# Machine-learning estimates for materials that may not exist

We ran ML-r²SCAN on Ni2RhPt6 intermetallic (space group C2/m) and found that its estimated band gap is 0.00 eV.
When amorphous tellurium-selenium (76 at.% Te and 24 at.% Se) is calculated with ML-r²SCAN+D3 (remark: a learned potential made the glass), the formation energy is 0.10 eV/atom.
We ran ML-r²SCAN on a largely disordered LaTc/a-Al2O3 stack (remark: a learned potential made the glass) and found that its unrelaxed work of separation is 3.35 J/m².
We ran ML-r²SCAN+rVV10 with HSE06 band edges on an orthorhombic Sr3SiO(100)/cubic ZnTe(110) stack and found that its valence offset (film less substrate) is 1.06 eV.
When Po2(SO4)F2 (space group C2/c) is calculated with an ML model of an optimally tuned hybrid with spin-orbit coupling, the estimated band gap is 4.06 eV.
We ran ML-r²SCAN+U on eta-AlF3 (at 300 K) and found that its isotopically pure lattice thermal conductivity is 13.5 W/(m K).
We ran ML-r²SCAN and r²SCAN+rVV10 on rubidium gallium telluride (RbGaTe2) (space group I4/mcm) and found that its static permittivity is 9.3.
When Rb2U3Te4O18 (space group P-1) is calculated with ML-r²SCAN+rVV10, the shear modulus is 24.1 GPa.